# Neural-network predictions for materials that may not exist (not first-principles results)

ML-r²SCAN gives Ti4Bi2S11 (No. 15) (300 K) a 50% thermal conductivity accumulation frequency of 39 cm^-1.
ML-r²SCAN gives Ca2SnS3F2 (Pnma) (at 300 K) a 50% thermal conductivity accumulation frequency of 50 cm^-1.
ML-r2SCAN+U gives CoPO4 (C2/m) (at 300 K) a 50% thermal conductivity accumulation frequency of 88 cm^-1.
ML-r²SCAN predicts that GaYO2S (No. 99) (300 K) has a 50% thermal conductivity accumulation frequency of 75 cm^-1.
ML-r2SCAN+U gives Cr2Mn3HfLi2O12 (No. 146) (300 K) a 50% thermal conductivity accumulation frequency of 68 cm^-1.
ML-r2SCAN+U gives CoOF3 (No. 19) (300 K) a 50% thermal conductivity accumulation frequency of 56 cm^-1.
ML-r2SCAN+rVV10 predicts that HgB2Se4 (I-4) (at 300 K) has a 50% thermal conductivity accumulation frequency of 28 cm^-1.
ML-r²SCAN predicts that Pr4NSe3Cl3 (No. 186) (300 K) has a 50% thermal conductivity accumulation frequency of 40 cm^-1.
ML-r²SCAN predicts that ScInO3 (No. 194) (300 K) has a 50% thermal conductivity accumulation frequency of 73 cm^-1.
ML-r²SCAN gives LuKF4 (No. 88) (300 K) a 50% thermal conductivity accumulation frequency of 46 cm^-1.
ML-r2SCAN+U gives Ca6P4Au6O25 (No. 20) (300 K) a 50% thermal conductivity accumulation frequency of 41 cm^-1.
ML-r²SCAN predicts that AlGaFr2O4 (No. 82) (300 K) has a 50% thermal conductivity accumulation frequency of 45 cm^-1.
ML-r2SCAN+rVV10 predicts that Ra3STe2 (No. 62) (300 K) has a 50% thermal conductivity accumulation frequency of 29 cm^-1.
ML-r²SCAN gives YbKO2 (No. 166) (300 K) a 50% thermal conductivity accumulation frequency of 86 cm^-1.
ML-r²SCAN gives TiUCl2O10 (No. 70) (300 K) a 50% thermal conductivity accumulation frequency of 48 cm^-1.
ML-r2SCAN+U gives LaCdFeTiO6 (R3) (at 300 K) a 50% thermal conductivity accumulation frequency of 53 cm^-1.